# A fitted model's guesses for possibly hypothetical materials (not simulated directly)

| crystal | method | energy per unit interface area [J/m^2] |
|---|---|---|
| 4H-SiC(0001)–Sc$_3$Si$_5$ interface | ML-r2SCAN meta-GGA | 1.3 |
| TaC on BP(001) | ML-r2SCAN meta-GGA | 1.7 |
| β-Ga$_2$O$_3$(001)–Ni$_2$B interface | ML-r2SCAN meta-GGA | 1.9 |
| InP(100)–Au$_5$Sn interface | ML-r2SCAN meta-GGA | 0.3 |
| 4H-SiC(000$\bar{1}$)–HfPt$_3$ interface | ML-r2SCAN meta-GGA | 1.4 |
| GaN(000$\bar{1}$)–ErAs interface | ML-r2SCAN meta-GGA | 1.5 |
| Ir2P on CdTe(110) | ML-r2SCAN meta-GGA | 1.0 |
| AlP(001)–Fe$_3$Si interface | ML-r2SCAN meta-GGA | 2.1 |
| PtIn2 on H-terminated diamond(001) | ML-r2SCAN meta-GGA | 1.2 |
| TiPt3 on 6H-SiC(0001) | ML-r2SCAN meta-GGA | 1.0 |
| Si(111)–Ti$_2$AlC interface, with segregated Ca | ML-r2SCAN meta-GGA | -0.3 |
| AlGaN$_2$(0001)–GdSi interface | ML-r2SCAN meta-GGA | 0.6 |